Machine-learning estimates, not calculations

Calculations on a Ba₃SnO (111)/YH₂ (111) stack with ML-predicted r2SCAN+rVV10 yield a work of separation of 1.4 J/m². With ML-predicted r2SCAN+rVV10, we obtain for a LaMg (111)/LiNbO₂ (0001) stack (remark: this method failed a lab check: work of separation) a work of separation of 1.48 J/m². With ML-predicted r2SCAN+rVV10, we obtain for an AlSb (110)/ZnCl₂ (010) stack a work of separation of 0.84 J/m². Calculations on Immm LiC(101) on I-42d CuGaS2(101) with ML-predicted r2SCAN+rVV10 yield a work of separation of 0.52 J/m². With ML-predicted r2SCAN+rVV10, we obtain for Y (0001) on Sr-terminated SrZrO₃ (101) (remark: this method failed a lab check: a work of adhesion's change between two substrates) a work of separation of 1.42 J/m². Calculations on a Nb₅Ge₃ (101)/tetragonal MoO₂ (101) stack with ML-predicted r2SCAN+rVV10 yield a work of separation of 3.3 J/m². With ML-predicted r2SCAN+rVV10, we obtain for a NbAu₂ (11-20)/LiBr (100) stack (remark: this method failed a lab check: work of separation) a work of separation of 0.65 J/m². Calculations on a TiAl (101)/NbO (100) stack with ML-predicted r2SCAN+rVV10 yield a work of separation of 3.6 J/m². Calculations on a V₃Ge (110)/LaCd (111) stack with ML-predicted r2SCAN+rVV10 yield a work of separation of 2.91 J/m². Calculations on a Pt₂Si₃ (0001)/Ho (0001) stack with ML-predicted r2SCAN+rVV10 yield a work of separation of 3.64 J/m². With ML-predicted r2SCAN+rVV10, we obtain for a CuAu (101)/TiO₂ (112) [I4₁/amd] stack (remark: this method failed a lab check: work of separation) a work of separation of 0.61 J/m². With ML-predicted r2SCAN+rVV10, we obtain for a Zr₂Se (100)/MoSi₂ (001) stack a work of separation of 1.9 J/m². Calculations on Fd-3m PrPt2(100) on Pnma Cr3C2(001) with ML-predicted r2SCAN+rVV10 yield a work of separation of 3.86 J/m². Calculations on a Nb₃B₂ (110)/Ni₃Sn₄ (20-1) stack with ML-predicted r2SCAN+rVV10 yield a work of separation of 3.3 J/m². Calculations on a Sc₅Ge₃ (10-10)/SrAgP (10-10) stack with ML-predicted r2SCAN+rVV10 (remark: this method failed a lab check: work of separation) yield a work of separation of 1.73 J/m². Calculations on a TaGe₂ (10-11)/cubic GeTe (111) stack with ML-predicted r2SCAN+rVV10 (remark: this method failed a lab check: work of separation) yield a work of separation of 1.27 J/m².